(3 1 1) GdFeSb₄ surface (space group Pbam, #55) by ML-r²SCAN -> sulfur adsorption energy calculated with the r²SCAN functional -1.33 eV
(0 0 1) Fe₃Se₄S₂ surface (space group Pm, #6), from the bulk band edges by ML-HSE -> IP 5.46 eV